formula  symmetry  case  method  remark  result
ordered Ni2Mg2PtAuIn1.5Al0.5  Cmm2, #35  -  ML-r²SCAN  -  predicted band-gap energy 0.0 eV
Ni3Si on AlGaAs2(001)  -  -  ML-r2SCAN with HSE06 band edges  this method failed a lab check  Schottky barrier Φ_n 0.9 eV
Tl2WO2F4  C2/m, #12  -  ML-r2SCAN+rVV10  -  hole mass 2.3 mₑ
Li2SnSe3  Imm2, #44  -  ML-HSE06 + SOC  -  average electron effective mass 0.26 mₑ
La8Br9N4Cl3  P-1  -  ML-HSE  -  predicted band-gap energy 3.6 eV
NdEuSc₂O₆  Pnma, no. 62  Sc-on-Eu antisite  ML-DD-RSH-CAM  further charges may be stable; 4f levels left out  charge-state transition level (0/1+) referenced to the VBM 1.6 eV
BaTi8NbGa26AlO5  Amm2, #38  (111)-oriented surface  an ML model of the study of adsorption in HSE06 (starting from r2SCAN's structures)  -  adsorption energy E_ads of N at the HSE06 level -0.9 eV
Cu5LaPt5BO18  P1, #1  -  ML-r2SCANh  -  ΔH_f -1.1 eV atom⁻¹
Ag8In2Ge  C2/m, #12  -  ML-r²SCAN  -  intraband plasma frequency 6.3 eV
IrIn5  Pmma, #51  (001)-oriented surface  ML-r²SCAN  -  WF 4.1 eV
Ga4SnS7  Pm-3n, #223  (221)-oriented surface, from the bulk band edges  ML-r²SCAN  -  ionization energy 6.2 eV
Sr3In2FeNi3F18  P21  -  ML-r2SCAN+U  without LO-TO splitting  highest-frequency Γ mode without LO–TO splitting 513 cm⁻¹